Estimated by a model fitted to DFT

formula  method  remark  work of separation W_sep [J m-2]
Tl(0001)/B-terminated Mo2B(001) interface  surrogate r2SCAN+rVV10  this method has passed no lab check, and failed one on pairs that react  1.58
monoclinic CuAl(10-1) with a hexagonal Zr(10-10) overlayer  surrogate r2SCAN+rVV10  -  3.53
orthorhombic K2SO4(100) with a cubic NdZn(110) overlayer  surrogate r2SCAN+rVV10  this method failed a lab check: work of separation  0.55
GaSe(0001) (P6_3/mmc) with a cubic HfRu(110) overlayer  surrogate r2SCAN+rVV10  this method failed a lab check: work of separation  1.11
Fm-3m HfN(100) on P63/mmc Tc(0001)  surrogate r2SCAN+rVV10  -  3.63
Li(110)/polar orthorhombic hafnia-type HfO2(100) interface  surrogate r2SCAN+rVV10  this method failed a lab check: a work of adhesion's change between two substrates  1.56
P4/mmm TaRu(110) on P-3m1 Ta2C(0001)  surrogate r2SCAN+rVV10  -  5.59
Cu3Au(111) on MoO2(−101) (tugarinovite structure)  surrogate r2SCAN+rVV10  this method has passed no lab check, and failed one on pairs that react  1.24
I-42m V3S(110) on Pm-3m LuPd(100)  surrogate r2SCAN+rVV10  -  2.75
Pa-3 PdAs2(111) on P63/mmc Cr2AlC(0001)  surrogate r2SCAN+rVV10  -  3.62
cubic HfMo2(111) with a cubic TiW(111) [bcc (111)] overlayer  surrogate r2SCAN+rVV10  -  5.36
cubic Rb2Se(110) with an orthorhombic YScO3(001) overlayer  surrogate r2SCAN+rVV10  -  0.88
rhombohedral CaCO3(0001) with a tetragonal CuBS2(103) overlayer  surrogate r2SCAN+rVV10  -  0.76
cubic VIr3(100) with a hexagonal NbN(10-12) overlayer  surrogate r2SCAN+rVV10  -  5.03
tetragonal InGaAs2(112) [zincblende (110)] with a rhombohedral RbErS2(10-14) overlayer  surrogate r2SCAN+rVV10  -  0.54
cubic CuBr(110) with a hexagonal Nb3Se4(10-10) overlayer  surrogate r2SCAN+rVV10  this method failed a lab check: work of separation  0.78